Estimated by a model fitted to DFT

Crystal  Symmetry  System  Theory  Remark  Energy of the 0/-1 transition above the valence band top [eV]
theta-Al2O3  C2/m  Fe-on-Al substitution next to a single In atom replacing Al  ML-HSE06  shallow levels aren't counted  3.93